Surrogate-model predictions

formula, theory, remark, work of separation per unit area [J/m^2]
Cu (110)/V6C5 (0001) stack, ML-estimated r²SCAN+rVV10, -, 3.8
ScPt3 (111)/ScNi2 (111) stack, ML-estimated r²SCAN+rVV10, -, 4.1
Ti2GaN (0001)/Ag2F (10-10) stack, ML-estimated r²SCAN+rVV10, -, 4.2
PdCoO2 (01-12)/InN (11-20) stack, ML-estimated r²SCAN+rVV10, this method failed a lab check: work of separation, 1.7